The following values are all machine-learning estimates of the named functional's results, rather than calculations or measurements. Some random noise has been added.

In this work, the pair binding energy for Br on the O sublattice and the F-on-O substitution on neighbouring sites in α-Al2O3 (remark: all defects neutral) at the ML-estimated HSE06 level is about -0.53 eV.
Based on ML-estimated HSE06, the pair binding strength (energy by which the neutral pair lies below its separate neutral constituents) for a pair of adjacent defects in InGaZnO4 (P2/m) comprising W at a site normally held by Zn and one Au atom in an interstitial position is estimated at about 1.65 eV.
In this work, the binding energy for the Ga vacancy directly beside one Zr atom in an interstitial position in zinc-blende GaSb (remark: all defects neutral) at the ML-estimated HSE06 level is about 2.2 eV.
For substitutional Cl on the N site paired with substitutional Sn on the B site at nearest-neighbour distance in BN (F-43m), we find the ML-estimated HSE06 neutral-pair binding energy (positive when the pair is more stable than its separate neutral parts) to be -0.5 eV.
The ML-estimated HSE06 prediction for the pair binding energy (energy of the isolated neutral defects minus that of the neutral pair) of vanadium at an interstitial site immediately neighbouring a single S interstitial in WSe2 (P63/mmc) is about 2.10 eV.
Our ML-estimated HSE06 estimate of the defect-pair binding energy (all species neutral, positive for attraction) for the Li-on-In substitution with Bi at a site normally held by As as its nearest neighbour in InGaAs2 (P-4m2) is 0.3 eV.
ML-estimated HSE06 defect-pair binding energy for a single Ru interstitial next to Ag on the In sublattice in InGaAs2 (P-4m2) (remark: all defects neutral): 1.37 eV.
The ML-estimated HSE06 pair binding energy (neutral charge states, negative if unbound) for Hf at an interstitial site in the first coordination shell of the In_Sn substitutional defect in SnO2 (P42/mnm) is 3.9 eV.
The defect-pair binding energy that ML-estimated HSE06 assigns to the S monovacancy and As substituting for S side by side in bulk 2H-MoS2 (remark: all defects neutral) is 1.0 eV.
The entry for a vacant N site adjacent to Pt on the Ga sublattice in GaN (P63mc) records the ML-estimated HSE06 binding energy (energy released when two neutral defects form a neutral pair) as about 3.34 eV.
Within ML-estimated HSE06, the binding energy (neutral pair relative to its separate neutral parts, positive if bound) for an extra Ti atom between lattice sites as a nearest neighbour of a single Sn atom replacing Si in orthorhombic Si2N2O comes to 1.5 eV.
Method: ML-estimated HSE06; property: pairing energy (isolated neutral defects minus neutral pair, positive if bound); structure: an extra Au atom between lattice sites with Sb substituting for As as its nearest neighbour in BAs (F-43m); value: 0.4 eV.
For reference, the ML-estimated HSE06 pair binding energy for the nearest-neighbour configuration of a single Br atom replacing O and F substituting for O in wurtzite BeO (remark: all defects neutral) is about 0.6 eV.
When interstitial Ag directly beside the Se_O substitutional defect in rutile GeO2 is treated with ML-estimated HSE06, the pairing energy (isolated neutral defects minus neutral pair, positive if bound) is 0.1 eV.
With the ML-estimated HSE06 functional, the neutral binding energy (referenced to the two isolated neutral defects, positive if pairing is favoured) for As substituting for Al in the first coordination shell of Cl substituting for O in rhombohedral LaAlO3 works out to -0.1 eV.
